These notes report only estimates from a machine-learned model of what the named methods would give, not calculations or measurements. Some random noise has been added.

Result for the Cu (111)/Sr-terminated SrZrO3 (101) boundary decorated with B at 0.17 monolayer coverage (remark: this method failed a lab check: a work of adhesion's change between two substrates), surrogate r2SCAN+rVV10 level, relaxed interfacial work of separation: 1.83 J/m2.
The work of separation after relaxation that surrogate DFT (r2SCAN) assigns to the Bi (0001)-on-CoSi2 (110) interface carrying an amount of Cr equivalent to 0.86 ML (remark: not checked against measurements) is 1.25 J/m2.
Evaluating the relaxed separation work for the Cu (111)/N-terminated tungsten carbide-structured TaN (10-12) stack with 0.40 ML of Cl between the layers (remark: this method has passed no lab check, and failed one on pairs that react) with surrogate r2SCAN+rVV10 gives 0.48 J/m2.
The value we adopt for the surrogate r2SCAN+rVV10 work of adhesion (energy per area to part the interface into relaxed surfaces, leaving the impurity where the energy is lower) of Cu (111) in contact with baddeleyite-structured HfO2 (111) across an interface containing a sheet density of 6.2e14 Al atoms per cm² (remark: this method failed a lab check: a work of adhesion's change between two substrates) is about 1.3 J/m2.
Density functional theory with surrogate r2SCAN+rVV10 puts the film-substrate work of separation (including relaxation, with the impurity remaining on the surface where it is more stable) for Pt (111) on CaF2 (111) with H at a dose of 1.0e15 cm^-2 trapped beneath the film (remark: this method failed a lab check: a work of adhesion's change between two substrates) at 0.4 J/m2.
[surrogate DFT (r2SCAN)] The relaxed separation work (lower of the values for leaving the impurity on the film or on the substrate) for the Ag (111)/ZrN (001) junction incorporating 1.9e14 atoms/cm² of C (remark: not checked against measurements) is 1.2 J/m2.
In surrogate DFT (r2SCAN), the relaxed film-substrate work of separation associated with Al3Sc (111) bonded to AlF3 (01-12) with N at an areal density of 11.8 nm^-2 in between (remark: not checked against measurements) is about 0.8 J/m2.
[surrogate r2SCAN+rVV10] The relaxed work of adhesion for ThO2 (110) coated with TiN (001), with 7.6 atoms/nm² of B at the boundary (remark: this method failed a lab check: a work of adhesion's change between two substrates) is 0.95 J/m2.
For the W (110)/Ti5Si3 (10-10) stack with Si at a dose of 7.3e14 cm^-2 between the layers (remark: this method has passed no lab check, and failed one on pairs that react), the relaxed work of separation expected from surrogate r2SCAN+rVV10 is 3.21 J/m2.
For the relaxed interfacial work of separation for Al (001) on SrVO3 (110) with Zr at 12.1 atoms per nm² trapped beneath the film (remark: this method has passed no lab check, and failed one on pairs that react), the surrogate r2SCAN+rVV10 value is 2.8 J/m2.
The surrogate DFT (r2SCAN) relaxed interfacial work of separation for a layer of Li (110) on a substrate of Nb-terminated NbB2 (0001) with 14.4 C atoms per square nanometre sandwiched between them (remark: not checked against measurements) is 2.92 J/m2.
Estimated work of separation after relaxation for the Ta (110)-on-Nb2O5 (111) interface carrying 6.9 Cl atoms per square nanometre (remark: this method failed a lab check: a work of adhesion's change between two substrates) (surrogate r2SCAN+rVV10): about 0.41 J/m2.
For AgMg (110)/ZnTiO3 (0001) with O at a dose of 5.6e14 cm^-2 between film and substrate (remark: not checked against measurements), surrogate DFT (r2SCAN) gives the relaxed work of adhesion as 1.23 J/m2.
With exchange and correlation described by surrogate DFT (r2SCAN), the relaxed work of separation for an overlayer of Co (0001) on Y2SiO5 (-111) with 1/2 ML of H at the buried interface (remark: not checked against measurements) is about 0.7 J/m2.
We report the surrogate DFT (r2SCAN) work of separation (relaxed separated slabs minus the joined interface, per unit area, with the impurity on its preferred side) for the Mo (110)/LaOCl (001) boundary decorated with 3/4 ML of O (remark: not checked against measurements) as 0.1 J/m2.
Surrogate r2SCAN+rVV10 predicts the interfacial work of separation for the RuAl (110)-on-WB (112) interface carrying 10.4 Cl atoms per square nanometre (remark: this method has passed no lab check, and failed one on pairs that react) to be 0.7 J/m2.
